Approximate values: calculated results with some random noise added.

Using approximate r2SCAN+rVV10 with HSE06 band edges, we find that the valence-band offset (Mo0.5W0.5S2 minus SrFI) for a SrFI/Mo0.5W0.5S2 heterobilayer (remark: this method failed a lab check: barrier for holes) is about 1.16 eV.
Density functional theory with approximate r²SCAN puts the transition level ε(-1/0) measured from the VBM for the S–Ga complex (S_N–Ga_Al) in wurtzite aluminium nitride (P63mc, #186) at about 5.0 eV.
When W_i diffusion in polar orthorhombic hafnium(IV) oxide (Pca21, #29, q = +2) is treated with approximate r²SCAN, the migration barrier along [1 0 0] is about 2.9 eV.
The approximate r²SCAN value of the transition level ε(+1/+2) measured from the VBM for interstitial Cu in alpha-quartz SiO2 (P3221) is 0.9 eV.
For a system consisting of the S–P complex (S_C–P_C) in cubic diamond (carbon), the approximate r²SCAN transition level ε(+1/+2) measured from the VBM is about 2.06 eV.
For a system consisting of migration of the Si_W–V_W pair in bcc wolfram (Im-3m, #229), the approximate r²SCAN vacancy formation energy (VFE) is about 3.55 eV.
Result for migration of the Si_Mo–V_Mo pair in bcc molybdenum (Im-3m, #229), approximate r²SCAN level, vacancy formation energy (VFE): 3.3 eV.
Next is the In-for-Ge substitution in the amorphous layer of the Ti0.50(Si,Ge)0.50/Si0.5Ge0.5 junction (wide sample 4, site 15, local environment: 5 Ti, 2 Ge, 2 Si), where approximate r2SCAN (VASP, unrelaxed, spin orbit: False) puts the n-SBH change at about -0.05 eV.
